| Compound | Space group | Method | Formation energy [eV/atom] |
|---|---|---|---|
| CaIrAs | #109 | ML-r²SCAN | -0.86 |
| Hf5Nb2Sn2Ge12S8 | #150 | ML-r²SCAN | -0.75 |
| PdV4S8 | #194 | ML-r²SCAN | -0.96 |
| Sr6BiSb2I3 | #12 | ML-r²SCAN+rVV10 | -1.53 |